None of the values below was calculated or measured; each is a machine-learned estimate of what the named method would yield. Some random noise has been added.

The value we adopt for the ML-predicted r²SCAN+rVV10 work of separation (relaxed, with the impurity staying on whichever surface gives the lower energy) of the V(110)/TeO2(101) interface with Mn impurities at 1.3e15 cm⁻² (remark: this method failed a lab check: a work of adhesion's change between two substrates) is 3.7 J m⁻².
In ML-predicted HSE06, the total binding energy (energy released on assembling the neutral cluster from isolated neutral defects) associated with a single AlMg3V defect in Ge is 3.45 eV.
The value we adopt for the ML-predicted HSE06 binding energy (positive if they attract) (between neutral defects) of a pair made of a substitutional iron atom and a substitutional bromine atom (Fe<sub>Ge</sub>–Br<sub>Ge</sub>) in α-germanium is 1.44 eV.
Turning to Bi on O's site next to Si on O's site in HfO2 (Pca21), the ML-predicted HSE06 binding energy E<sub>b</sub> for neutral pair from neutral constituents (positive means attraction) amounts to 0.41 eV.
Note on Ta in an interstitial position paired with Ti in an interstitial position in diamond cubic Si: binding energy Eb (neutral defects, > 0 is attractive) with ML-predicted HSE06 is about 0.80 eV.
At the ML-predicted r²SCAN level, the segregation energy for the S_Si substitutional defect at the Si(100) face beneath a layer of Pd (remark: an idealized interface) is -2.29 eV.
Based on ML-predicted HSE06, the binding energy of the complex for neutral pair from neutral constituents (positive means attraction) for the $\mathrm{Sb_{O}}$-$\mathrm{Li_{i}}$ complex in α-quartz germanium dioxide (P3$_{1}$21) is estimated at 1.92 eV.
The ML-predicted r²SCAN result for the relaxed interfacial work of separation of an interface holding 12.0 Al atoms per square nanometre between Ni(111) and Hf-ended SrHfO3(010) (remark: not checked against measurements) is about 1.15 J m⁻².
Checked the ML-predicted HSE06 binding energy (positive if they attract) (between neutral defects) for the As-Sr pair (AsSi–SrSi) in zinc-blende carborundum and got 2.10 eV.
The predicted binding energy (positive if bound) for neutral defects for P at the O position adjacent to Ni at the N position in sinoite (disilicon dinitride oxide), using ML-predicted HSE06, is 1.7 eV.
In this work, the binding energy of the complex (energy cost of separating the pair) for neutral pair from neutral constituents for the C-Ti pair (Cᵢ–Ti_Al) in AlN (aluminium nitride) at the ML-predicted HSE06 level is about 3.2 eV.
The table lists the ML-predicted r²SCAN relaxed separation energy per unit area for the Ni(111)/baddeleyite-type ZrO2(001) boundary decorated with 1.1e15 B atoms per square centimetre (remark: not checked against measurements) as 1.68 J m⁻².
If ML-predicted HSE06 is used for the complex formed by an interstitial Ag atom and a B substitutional on Si in zinc blende SiGe (an ordered alloy), the resulting E_bind (neutral defects, isolated defects minus complex) is 1.1 eV.
